Estimates, from a fitted model

It is known that Ga2S0.16Te1.84Se has an ML-estimated band-gap energy of 1.42 electron volts. It is known that Au0.9Pd0.1NiGe has an ML-estimated linear thermal expansivity of 15 ppm/°C. It is known that Li6Cu(MoO5)2 has an ML-estimated band-gap energy of 2.44 electron volts. It is known that Eu2Fe15Co2 has an ML-estimated Debye temperature of 350 kelvins. It is known that Cs4HgBr6 has an ML-estimated refractive index of 1.71. It is known that FeI3 has an ML-estimated high-frequency permittivity of 15. It is known that CsIn0.2W1.8O6 has an ML-estimated band-gap energy of 3.72 electron volts. It is known that Ti0.9Fe0.1 has an ML-estimated elastic modulus of 117 GPa. It is known that Ta0.8Nb0.2SH6Mn2Cl5 has an ML-estimated band-gap energy of 2.15 electron volts. It is known that Zr3Te6Au4O30 has an ML-estimated Debye temperature of 360 kelvins. It is known that Fe0.72Cu0.28 has an ML-estimated elastic stiffness constant C12 of 101 GPa. It is known that Ho1.96Tm0.04O3 has an ML-estimated band-gap energy of 5.71 electron volts. It is known that Rb4GdFe3O8 has an ML-estimated elastic modulus of 78 GPa. It is known that BaC6FCl4O has an ML-estimated volume per atom of 17.9 Å³/atom. It is known that LiSAsO6 (space group #4) has an ML-estimated volume per atom of 11.4 Å³/atom. It is known that Bi0.46Sb1.54Se2.82S0.18 has an ML-estimated band-gap energy of 1.03 electron volts.